Estimates from a network trained on simulations (not first-principles results).

formula  method  remark  interfacial work of separation [J m⁻²]
hexagonal LaCu2 (10-11) on a cubic SrTe (100) substrate  ML-r2SCAN+rVV10  this method failed a lab check  0.83
orthorhombic LaGaO3 (100) on a CrB-type NiB (010) substrate  ML-r2SCAN+rVV10  this method failed a lab check  1.39